Surrogate-model predictions

- CoAl(110) coating on HfO₂(101) (tetragonal zirconia type): ML-estimated r²SCAN+rVV10 (remark: this method failed a lab check: a work of adhesion's change between two substrates) work of separation 1.28 J/m²
- V₃S(101)/Ga(100): ML-estimated r²SCAN+rVV10 work of separation 2.38 J/m²
- YB₂(101̄0)/Tm(101̄0): ML-estimated r²SCAN+rVV10 work of separation 4.13 J/m²
- HfRu(111)/Ba₂ZnAs₂(110): ML-estimated r²SCAN+rVV10 (remark: this method failed a lab check: work of separation) work of separation 1.6 J/m²